These calculated values have been blurred a little, so none is exact.

Density functional theory with approximate r2SCAN+rVV10 with HSE06 band edges puts the electron barrier from the lower sheet into the upper for Mo0.75W0.25S2 on WTeSe at about -0.2 eV.
Checked the approximate DFT-HSE06 transition level below conduction band (+1/0) for the Li_Ga–Ti_Ga center in monoclinic gallium(III) oxide and got about 3.10 eV.
The value we adopt for the approximate DFT-HSE06 binding energy (positive if they attract) (between neutral defects) of the Ca_Hf–Sc_Hf center in monoclinic hafnia (P2₁/c, no. 14) (remark: the host may rearrange around Ca_Hf–Sc_Hf(0); the host may rearrange around Ca_Hf(0)) is about 0.8 eV.
In the approximate r2SCAN with HSE06 band edges description of BeTe(110) contacted by Tb (remark: this method failed a lab check: a barrier's change between two contacts on one III–V crystal; this method failed a lab check: a barrier's change between two nitrides or other such compounds on Si or Ge; 4f levels left out), the electron barrier is about 0.8 eV.
The approximate DFT-HSE06 value of the transition level below conduction band (+1/-1) for Ta on Hf's site next to interstitial O in HfZrO4 (Pc, an ordered alloy) is 3.0 eV.
This section concerns P-4m2 Si3Ge(112) [diamond structure (110)] on R-3m KLaO2(10-14), whose valence offset (film less substrate) in approximate r2SCAN+rVV10 with HSE06 band edges is 2.5 eV.
Based on approximate DFT-HSE06, the binding energy (positive if they attract) (between neutral defects) for the Si_Al–V_O center in α-aluminum oxide (remark: Si_Al–v_O can rearrange into a lower defect) is estimated at 0.9 eV.
The entry for SiGe(110) covered by TaAs(103) (remark: this method failed a lab check: a barrier's change between two metals on one substrate) records the approximate r2SCAN+rVV10 with HSE06 band edges hole barrier as -0.33 eV.
The approximate DFT-HSE06 functional places the transition level below conduction band (+2/+1) for C on Ga's site next to Mn on Ga's site in wurtzite GaN (P63mc) at 3.52 eV.
Note that the approximate DFT-r2SCAN segregation energy (from the interior of Si0.75Ge0.25) for Li_i at the Si/Si₀.₇₅Ge₀.₂₅(001) heterointerface (0.83 x 10^14 cm^-2) (remark: the alloy is an ordered stand-in) is about 0.02 eV.
With the approximate DFT-HSE06 functional, the transition level above valence band (+1/0) for the Al_Ge–Si_Ge center in alpha-quartz germania (P3₁21, no. 152) works out to 0.60 eV.
Note on an AlAs(100)/La₄Ti₃O₁₂(101̄4) heterostructure: valence offset (film less substrate) with approximate r2SCAN+rVV10 with HSE06 band edges is about 2.88 eV.
Approximate HSE06+SOC puts the segregation energy from the bulk for the arsenic atom replacing silicon at film site 8, with 4 titanium and 5 silicon neighbours, in wide sample 4 of an amorphous Ti₀.₅₀Si₀.₅₀ contact to silicon at about -1.02 eV.
